Subject: Ca<sub>2</sub>ThSb<sub>4</sub>O<sub>14</sub> ML-estimated formation enthalpy
Hi, the value is -2.49 eV/atom.